Read every value below as a machine-learned estimate of what the stated method would give, not as a calculation or measurement. Some random noise has been added.

System: an extra zirconium atom between lattice sites in the interfacial region of a-Hf2La2O7/Si(100) (remark: an idealized interface; a learned potential made the glass); functional: ML-estimated r²SCAN; dopant segregation energy (best interface site relative to the semiconductor interior, negative if the interface is preferred): about -1.9 eV.
At the ML-estimated r²SCAN level, the segregation energy (energy change on moving the dopant from inside the semiconductor to its most stable interface site) for a single boron atom replacing Ge at the junction of Sc and Ge(110) (remark: an idealized interface) is -0.6 eV.
For one nitrogen atom in an interstitial position at the interface that Ge(111) forms with Ta (bcc) (remark: an idealized interface), the bulk-to-interface segregation energy expected from ML-estimated r²SCAN is -5.5 eV.
System: aluminum on the Si sublattice sitting between the a-Y0.6B0.4O1.5 film and the Si(100) surface (remark: an idealized interface; a learned potential made the glass); functional: ML-estimated r²SCAN; dopant segregation energy: -0.83 eV.
Q: What is the ML-estimated r²SCAN interfacial segregation energy (energy at the preferred interface site, taking the semiconductor interior as zero) for an interstitial chlorine atom where GdSi2 meets Ge(100) (remark: an idealized interface)? A: -4.9 eV.
The predicted interfacial dopant segregation energy for the Cu_i defect at the plane of contact between Ta3Sn (relaxed from COD 4123983) and Si(110) (remark: an idealized interface), using ML-estimated r²SCAN, is about -2.3 eV.
The best-site segregation energy obtained with ML-estimated r²SCAN for carbon occupying one Si site at the Zr5Ge3/Si(111) interface (remark: an idealized interface) is about -1.4 eV.
The dopant segregation energy (best interface site relative to the semiconductor interior, negative if the interface is preferred) that ML-estimated r²SCAN assigns to the sulfur interstitial placed at the Ti (hcp)-on-SiGe(100) interface (remark: an idealized interface) is about -2.4 eV.
Method: ML-estimated r²SCAN; property: bulk-to-interface transfer energy (dopant energy at the best interface site minus that in the semiconductor); structure: Ni2Si on Ge(100) with one boron atom in place of a host Ge atom at the interface (remark: an idealized interface); value: -0.36 eV.
Note on a single boron interstitial located at the Si(100)/Li boundary (remark: an idealized interface): interface segregation energy (lowest-energy interface site minus semiconductor bulk site) with ML-estimated r²SCAN is -3.4 eV.
ML-estimated r²SCAN | interstitial lithium at the interface that Ge(110) forms with Lu3Si5 (remark: an idealized interface) | solute segregation energy (energy with the dopant at its preferred interface site less that with it in the semiconductor) | about -0.4 eV
System: an extra oxygen atom between lattice sites at the interface of Ti3Au on Ge(110) (remark: an idealized interface); functional: ML-estimated r²SCAN; interfacial dopant segregation energy: -0.58 eV.
For the La (fcc)/Si(110) heterointerface hosting hafnium at an interstitial site (remark: an idealized interface), the interface segregation energy (referenced to the dopant inside the semiconductor, negative if the best interface site attracts it) at the ML-estimated r²SCAN level of theory is about -2.52 eV.
The entry for an interface between GdSi (FeB type) and Ge(100) containing the F_i defect (remark: an idealized interface) records the ML-estimated r²SCAN segregation energy (negative when the best interface site is more stable than a site inside the semiconductor) as about -4.13 eV.
For the interface segregation energy of the a-Al2Hf2O7/Si(100) heterointerface hosting a single copper interstitial (remark: an idealized interface; a learned potential made the glass), ML-estimated r²SCAN yields about 0.2 eV.
